Estimates from a network trained on simulations for known or invented materials (not first-principles results)

Calculations on amorphous Ge0.9Be0.1O1.9 on 4H-SiC with ML-r²SCAN with hybrid band edges (remark: a learned potential made the glass; this method failed a lab check) yield an electron barrier of 0.12 eV.
Calculations on melt-quenched amorphous SiB$_{2.455}$C$_{4.636}$N (density 2.850 g/cm³) with ML-r²SCAN+rVV10 (remark: a learned potential made the glass) yield a formation energy of 0.16 eV/atom.
Calculations on a Hg$_{0.1875}$Cd$_{0.8125}$S/In$_{0.375}$Ga$_{0.625}$As$_{0.5}$Sb$_{0.5}$ heterostructure, coherently strained to (001)-oriented GaSb with ML-HSE06 + SOC (remark: this method failed a lab check) yield an electron barrier from the first layer into the second of 0.19 eV.
With ML-HSE06, we obtain for melt-quenched amorphous Te-Sb-As (31 at.% Sb and 20 at.% As, balance Te) (remark: a learned potential made the glass) a predicted gap without tail states of 1.22 eV.